{"compound": "tetragonal Cu2MnGeS4", "space_group": "I-42m, no. 121", "method": "ML-r2SCANh", "ε_inf": 6.94}
{"compound": "triclinic BaMgB2O5", "space_group": "P1, no. 1", "method": "ML-HSE06 hybrid DFT", "ε_inf": 2.63}
{"compound": "SO3", "space_group": "Pnma", "method": "ML-r2SCAN meta-GGA", "electronic dielectric permittivity εel (r2SCAN meta-GGA)": 2.44}
{"compound": "rhombohedral LaY3S6", "space_group": "R-3, no. 148", "method": "ML-r2SCAN and r2SCAN+rVV10", "ε_inf": 5.28}
{"compound": "orthorhombic CaNiCo2O6", "space_group": "Pnma, no. 62", "method": "ML-PBEsol+U", "ε_inf": 12.4}
{"compound": "monoclinic CoScZrO5", "space_group": "P2_1, no. 4", "method": "ML-HSE06, on the structure from r2SCAN+rVV10", "high-frequency dielectric constant (HSE06)": 5.05}
{"compound": "tetragonal NaTa2Si8Bi7O31", "space_group": "P-4m2, no. 115", "method": "ML-r2SCANh", "ε_inf": 3.97}
{"compound": "monoclinic Fe4MoPbO8", "space_group": "C2/c, no. 15", "method": "ML-r2SCAN meta-GGA", "ε_inf": 6.78}
{"compound": "RbBiNb4O12", "space_group": "R3", "method": "ML-HSE06 hybrid DFT", "ε_inf": 4.98}
{"compound": "monoclinic Y2NiSiO6", "space_group": "P2_1, no. 4", "method": "ML-HSE06 hybrid DFT", "ε_inf": 3.67}
{"compound": "monoclinic SrB2Se4", "space_group": "Cc, no. 9", "method": "ML-r2SCAN meta-GGA", "electronic dielectric permittivity εel (r2SCAN meta-GGA)": 5.43}
{"compound": "monoclinic YHg3TiNb3O14", "space_group": "Cc, no. 9", "method": "ML-r2SCAN meta-GGA", "electronic dielectric permittivity εel (r2SCAN meta-GGA)": 6.05}
{"compound": "monoclinic Ba2HOI", "space_group": "C2/m, no. 12", "method": "ML-HSE06 hybrid DFT", "ε_inf": 3.57}
{"compound": "monoclinic Er6Th4Zr2O21", "space_group": "P2/m, no. 10", "method": "ML-r2SCAN meta-GGA", "electronic dielectric permittivity εel (r2SCAN meta-GGA)": 4.31}
{"compound": "triclinic monocalcium silicate", "space_group": "P-1, no. 2", "method": "ML-r2SCAN+U and HSE06", "ε_inf": 2.68}
{"compound": "trigonal Li2SnS3", "space_group": "P3_1, no. 144", "method": "ML-r2SCAN meta-GGA", "ε_inf": 4.42}
{"compound": "orthorhombic Rb2Al2Ti3O10", "space_group": "Fdd2, no. 43", "method": "ML-HSE06 hybrid DFT", "ε_inf": 3.28}
{"compound": "Sr2Mn(PO4)2", "space_group": "P21/c", "method": "ML-HSE06 hybrid DFT", "ε_inf": 2.69}
{"compound": "tetragonal RuSi2O6", "space_group": "P4_2/mnm, no. 136", "method": "ML-r2SCAN meta-GGA", "ε_inf": 5.56}
{"compound": "KAlH4", "space_group": "I41/a", "method": "ML-HSE06 hybrid DFT", "ε_inf": 2.69}
{"compound": "monoclinic RbNbS5", "space_group": "P2_1/c, no. 14", "method": "ML-HSE06 hybrid DFT", "ε_inf": 5.14}
{"compound": "Ba2Zn(BO3)2", "space_group": "C2/m", "method": "ML-HSE06 hybrid DFT", "ε_inf": 3.24}
{"compound": "orthorhombic SrTa6O16", "space_group": "Amm2, no. 38", "method": "ML-r2SCAN meta-GGA", "electronic dielectric permittivity εel (r2SCAN meta-GGA)": 5.09}
{"compound": "Fe23O25", "space_group": "P-1", "method": "ML-PBE0", "ε_inf": 5.50}
{"compound": "orthorhombic K6MgS4", "space_group": "P2_12_12_1, no. 19", "method": "ML-r2SCAN meta-GGA", "electronic dielectric permittivity εel (r2SCAN meta-GGA)": 3.16}
{"compound": "monoclinic CaB3Pd2F15", "space_group": "C2/c, no. 15", "method": "ML-HSE06 hybrid DFT", "ε_inf": 2.10}
{"compound": "YTiSi2O7", "space_group": "C2", "method": "ML-HSE06 hybrid DFT", "ε_inf": 3.25}
{"compound": "monoclinic CaCu3O4", "space_group": "Cm, no. 8", "method": "ML-r2SCAN meta-GGA", "ε_inf": 5.90}
{"compound": "trigonal CsLiPbF6", "space_group": "P312, no. 149", "method": "ML-r2SCAN meta-GGA", "electronic dielectric permittivity εel (r2SCAN meta-GGA)": 2.08}
{"compound": "orthorhombic BaScCsSe3", "space_group": "Cmcm, no. 63", "method": "ML-r2SCAN and r2SCAN+rVV10", "ε_inf": 4.98}
{"compound": "rhombohedral KBaZrTaO6", "space_group": "R3m, no. 160", "method": "ML-r2SCAN meta-GGA", "ε_inf": 4.61}
{"compound": "YbOBr", "space_group": "R-3m", "method": "ML-HSE06 hybrid DFT", "ε_inf": 3.70}